{"compound": "Cs3Ba(O2)4", "space_group": "I-42m", "method": "ML-DFT-r2SCAN", "shear modulus G [GPa]": 10.3}
{"compound": "MnAlF6", "space_group": "P-1", "method": "ML-r²SCAN+U+rVV10 and HSE06", "static relative permittivity": 5.71}
{"compound": "P63/mmc Ti3AlC2(0001) on F-43m GaSb(110)", "method": "ML-r²SCAN+rVV10", "remark": "this method failed a lab check", "interface separation energy [J m-2]": 2.74}
{"compound": "amorphous La82Zr18 oxynitride with 60% N", "method": "ML-r²SCAN+rVV10", "remark": "a learned potential made the glass", "ρ [g/cc]": 5.99}